Surrogate-model predictions

According to ML-predicted DFT-HSE06, Mn on Ga's site next to P on N's site in wurtzite GaN in P63mc (remark: shallow levels aren't counted) has a (0/-) defect level above the top of the valence band of 2.12 eV.

According to estimated DFT-HSE06, the Ni-Y pair (Ni$_{i}$–Y$_{Hf}$) in monoclinic HfO$_{2}$ in P2$_{1}$/c (remark: shallow levels aren't counted) has a (0/-) defect level above the top of the valence band of 3.54 eV.

According to ML-estimated DFT-HSE06, the vacancy-In pair (VSi–InC) in 4H-SiC (remark: shallow levels aren't counted) has a (2-/3-) defect level above the top of the valence band of 3.03 eV.